ML-r2SCAN+U shifted to the HSE06 gap predicts that Mg$_{7}$MnO$_{6}$(AsO$_{4}$)$_{2}$ [P3] has a birefringence at long wavelengths of 0.0265. ML-r2SCAN shifted to the HSE06 gap+SOC predicts that ordered Sr$_{3}$BiAs$_{0.5}$P$_{0.5}$ [P2$_{1}$/c] has a birefringence at long wavelengths of 0.079. ML-r2SCAN+rVV10 shifted to the HSE06 gap gives KBaNpS4 [I4mm] a birefringence at long wavelengths of 0.159. ML-r2SCAN+U shifted to the HSE06 gap gives SrMgCoF$_{6}$ [P$\bar{3}$1m] a birefringence at long wavelengths of 0.0093.